Approximate values from a learned model for known or invented materials.

At the ML-r2SCAN+rVV10 level, amorphous Ta66Hf34 oxide (remark: a learned potential made the glass) shows a density ρ of 8.16 g cm⁻³.